Estimates for ideal, clean interfaces

ML-predicted r2SCAN+rVV10 predicts that trigonal ZrS2(0001) grown on cubic PbSe(111) has a work of separation of 0.3 J m-2.
ML-predicted r2SCAN+rVV10 gives P-3m1 Ti2O(01-11) on Pm-3m Sr3BiN(110) (remark: this method failed a lab check: work of separation) a work of separation of 0.9 J m-2.
ML-predicted r2SCAN+rVV10 gives cubic AcH2(111) grown on face-centered cubic Ag(110) a work of separation of 1.6 J m-2.
ML-predicted r2SCAN+rVV10 gives MAX-phase V2GaC(0001) grown on cubic MgPd(111) a work of separation of 3.6 J m-2.
ML-predicted r2SCAN+rVV10 predicts that cubic HfB12(100) grown on rhombohedral Ga2O3(01-12) (remark: this method failed a lab check: work of separation) has a work of separation of 3.1 J m-2.
ML-predicted r2SCAN+rVV10 predicts that Fm-3m CoSi2(110) on I-42d CaGeN2(001) (remark: this method failed a lab check: work of separation) has a work of separation of 2.5 J m-2.
ML-predicted r2SCAN+rVV10 gives α-W(111) grown on delafossite PtCoO2(0001) a work of separation of 6.5 J m-2.
ML-predicted r2SCAN+rVV10 gives L10 MnPt(101) grown on trigonal SrMg2Bi2(0001) (remark: this method failed a lab check: work of separation) a work of separation of 1.6 J m-2.